K2CdPbBr6 (R3, No. 146)
functional: ML-HSE06
estimated band gap: 3.45 eV

AgMn3(CO3)4 (R32, No. 155)
functional: ML-HSE06
estimated band gap: 0.09 eV

BiCuO3 (R3, No. 146)
functional: ML-HSE06 with spin-orbit coupling
estimated band gap: 1.25 eV

O16H13PbN2 (P2_1, No. 4)
functional: ML-HSE06
estimated band gap: 3.15 eV

InBr7 (P-1, No. 2)
functional: ML-HSE06
estimated band gap: 2.65 eV

Ba2ZrTeO6 (I-4, No. 82)
functional: ML-DD-RSH-CAM with spin-orbit coupling
estimated band gap: 3.63 eV

BaMg2H6 (P4/mmm, No. 123)
functional: ML-HSE06
estimated band gap: 3.43 eV

MoMn3P4 (Pm, No. 6)
functional: ML-HSE06
estimated band gap: 0.00 eV

Zr3As10Se6S6 (P2_1/m, No. 11)
functional: ML-HSE06
estimated band gap: 1.23 eV

Cs2K3NaTa2O8 (R3, No. 146)
functional: ML-PBE0
estimated band gap: 6.02 eV

Te6S3O20 (Pmn2_1, No. 31)
functional: ML-HSE06
estimated band gap: 4.59 eV

LiAc2MnGe2N6 (P-1)
functional: ML-HSE06
estimated band gap: 2.11 eV